| crystal | theory | result |
|---|---|---|
| nickel(001) deposited on zabuyelite-structured lithium carbonate (001) | ML-r²SCAN+rVV10 with HSE06 band edges | electron Schottky barrier 3.75 eV |
| P-31m Li2ZrF6(10-10) on Immm Rb2PtS2(001) | ML-r²SCAN+rVV10 with HSE06 band edges | VBM of Li$_{2}$ZrF$_{6}$ relative to Rb$_{2}$PtS$_{2}$ -6.90 eV |